A fitted model's guesses for real and hypothetical materials

[ML-HSE06 hybrid DFT] ZnHfN₂ (space group Pna2₁, No. 33), (100) surface plane, from the bulk band edges: ionization potential = 5.26 eV
[ML-HSE06 hybrid DFT] LaAsS (space group Pnma, No. 62), (101) surface plane, from the bulk band edges: ionization potential = 4.06 eV